1. enargite-type Cu3PS4, gadolinium at the copper position: ML-hybrid DFT (HSE06) (remark: further charges may be stable; 4f levels left out) (+1/0) charge transition level above the VBM 1.2 eV